Calculated results with some random noise added

## α-Al2O3 (R-3c), F on O's site next to Zr on Al's site
approximate HSE results
(2+/+) defect level above the top of the valence band: 5.14 eV

## baddeleyite-type HfO2, Sn–Lu complex (Sn_Hf–Lu_Hf)
approximate HSE results
(0/-) defect level above the top of the valence band: 0.49 eV

## cubic Y2O3 (Ia-3), vacancy–Al complex (V_O–Al_Y)
approximate HSE results
(-/2-) defect level above the top of the valence band: 5.33 eV

## wurtzite GaN (P63mc), vacancy–Fe complex (V_Ga–Fe_Ga)
approximate HSE results
(-/2-) defect level above the top of the valence band: 1.38 eV

## monoclinic ZrO2 (P21/c), substitutional Ti impurity at the Zr site
approximate HSE results
(+/0) defect level above the top of the valence band: 0.13 eV